compound  space group  theory  result
KYZr5Sc2S13O2  P-1, triclinic  ML-r2SCAN  strongest infrared line wavenumber 312 1/cm
Ca2ZnSb2  Pnma, orthorhombic  ML-r²SCAN+rVV10  minimum lattice thermal conductivity κ_min 0.532 W m-1 K-1